Predictions of a model fitted to DFT for possibly hypothetical materials (not first-principles results).

ML-r²SCAN+rVV10 run on film of hexagonal Si3N4(10-10) on rhombohedral KSmS2(10-14) finished: minimum interfacial distance = 2.13 angstrom